Estimates from a network trained on simulations (not simulated directly).

Q: What does ML-r2SCAN+rVV10 give for CaS(100) [Fm3̄m]/La₂TiO₅(100) [Pnma] (remark: this method failed a lab check)?
A: The work of separation W_sep is 1.0 J/m².

Q: What does ML-r2SCAN+rVV10 give for WC(101̄0) [P6̄m2]/SrBi₂Ta₂O₉(100) [Cmc2₁] (remark: this method failed a lab check)?
A: The work of separation W_sep is 1.7 J/m².

Task: estimate the ML-r2SCAN+rVV10 result for Pm-3m MgPd(100) on F-43m ZnSe(100), fit 2 (remark: this method failed a lab check).
Answer: work of separation W_sep 1.9 J/m²

Q: What does ML-r2SCAN+rVV10 give for Ga₂Te₅(121) [I4/m]/TiS₃(001) [P2₁/m] (remark: this method failed a lab check)?
A: The work of separation W_sep is 0.2 J/m².

Task: estimate the ML-r2SCAN+rVV10 result for BN(0001) [P6₃/mmc]/Co(0001) [P6₃/mmc] (remark: this method failed a lab check).
Answer: work of separation W_sep 0.7 J/m²

Q: What does ML-r2SCAN+rVV10 give for CuGaO₂(011̄2) [R3̄m]/RuTe₂(100) [Pa3̄] (remark: this method failed a lab check)?
A: The work of separation W_sep is 0.6 J/m².

Q: What does ML-r2SCAN+rVV10 give for Y₅Si₃(0001) [P6₃/mcm]/SrO(100) [Fm3̄m] (remark: this method failed a lab check)?
A: The work of separation W_sep is 1.1 J/m².

Task: estimate the ML-r2SCAN+rVV10 result for LaPd₃(100) [Pm3̄m]/Al₂O₃(011̄2) [R3̄c] (remark: this method failed a lab check).
Answer: work of separation W_sep 1.7 J/m²

Q: What does ML-r2SCAN+rVV10 give for CaS(100) [Fm3̄m]/HfN(100) [Fm3̄m] (remark: this method failed a lab check)?
A: The work of separation W_sep is 0.9 J/m².

Q: What does ML-r2SCAN+rVV10 give for TaC(100) [Fm3̄m]/Zr₉S₂(001) [I4₁/amd] (remark: this method failed a lab check)?
A: The work of separation W_sep is 3.5 J/m².

Q: What does ML-r2SCAN+rVV10 give for K₂Te(111) [Fm3̄m]/GaSb(110) [F4̄3m] (remark: this method failed a lab check)?
A: The work of separation W_sep is 0.2 J/m².

Task: estimate the ML-r2SCAN+rVV10 result for TaNi₃(001) [Pmmn]/Ag₂SO₄(001) [Fddd], coincidence cell 2 (remark: this method failed a lab check).
Answer: work of separation W_sep 1.9 J/m²